Estimated by a model fitted to DFT

compound	space group	case	functional	result
silicon carbide (SiC)	F-43m, cubic	V(Si)-mediated Au(Si) diffusion, 3C, q = +1	ML-estimated r²SCAN	migration barrier 4.38 eV
ordered Hf0.5Zr0.5O2	Pc, monoclinic	Ga–Lu complex (Ga(Hf)–Lu(Zr)), ordered arrangement of the alloy atoms	estimated HSE06	binding energy (positive if they attract) (Fermi level at the host's own trapped hole's level) 0.87 eV